Source of all values: a machine-learned model estimating the named method's output, not calculations or measurements. Some random noise has been added.

Question: For the sulfur-on-Ge substitution at the Ge(001) face beneath a layer of Er$_3$Si$_5$ (remark: an idealized interface), what is the segregation energy (best interface site versus semiconductor bulk, negative values favour pile-up) in surrogate r2SCAN? Answer: -3.9 eV.
Q: What is the surrogate HSE06 binding energy (positive if they attract) (between neutral defects) for As on Hf's site next to Ti on Zr's site in HfZrO4 (Pc, an ordered alloy)? A: 0.9 eV.
The surrogate r2SCAN value of the segregation energy per atom (most stable interface position minus a position inside the semiconductor) for an interface between YGe and Si(111) containing interstitial cobalt (remark: an idealized interface) is about -1.5 eV.
According to surrogate HSE06, the E_bind for neutral defects (> 0 is attractive) for F on C's site next to interstitial W in 4H-SiC (P63mc) equals 4.0 eV.
The surrogate HSE06 number for the defect-defect binding energy of one zinc atom adsorbed on the sheet with one sulfur atom adsorbed on the sheet as its nearest neighbour in monolayer MoS$_2$ (remark: all defects neutral) is about 2.1 eV.
The table lists the surrogate HSE06 binding energy (positive if they attract) (between neutral defects) for F_{O}–Bᵢ in magnesium monoxide (MgO) as 1.0 eV.
